Ba3Sr2RaTe6 [C2/m, monoclinic], T = 300 K; ML-r²SCAN+rVV10; lattice contribution to the thermal conductivity with 100 nm grains: 2.92 W/m·K
BeAl2SeO3 [P-1], at 300 K; ML-r2SCAN; lattice contribution to the thermal conductivity with 100 nm grains: 8.0 W/m·K
Cd3Al2Se6 [R3, rhombohedral], T = 300 K; ML-r2SCAN; lattice contribution to the thermal conductivity with 100 nm grains: 1.30 W/m·K
Nd3MnAlO7 [P6_3, hexagonal], T = 300 K; ML-r2SCAN; lattice contribution to the thermal conductivity with 100 nm grains: 1.96 W/m·K
CaMnHf2Se6 [P1], at 300 K; ML-r2SCAN; lattice contribution to the thermal conductivity with 100 nm grains: 0.98 W/m·K
bismuth(III) phosphate (BiPO4) [P2_1/c, monoclinic], T = 300 K; ML-r2SCAN; lattice contribution to the thermal conductivity with 100 nm grains: 1.29 W/m·K
ordered Al0.5In0.5BSb2 [R-3m, rhombohedral], T = 300 K; ML-r2SCAN; lattice contribution to the thermal conductivity with 100 nm grains: 7.8 W/m·K
Mg3Mo2O8(OH)2 [P-1, triclinic], T = 300 K; ML-r2SCAN; lattice contribution to the thermal conductivity with 100 nm grains: 2.60 W/m·K
Ba3Fe3NbGe2O14 [P321], at 300 K; ML-r²SCAN+U; lattice contribution to the thermal conductivity with 100 nm grains: 1.58 W/m·K
SrCaZnF6 [P-31c, trigonal], T = 300 K; ML-r2SCAN; lattice contribution to the thermal conductivity with 100 nm grains: 1.96 W/m·K
Ta3VCd4O14 [Cm], at 300 K; ML-r2SCAN; lattice contribution to the thermal conductivity with 100 nm grains: 1.36 W/m·K
Ag2SrCuHf2F14 [C2/c], at 300 K; ML-r2SCAN; lattice contribution to the thermal conductivity with 100 nm grains: 0.79 W/m·K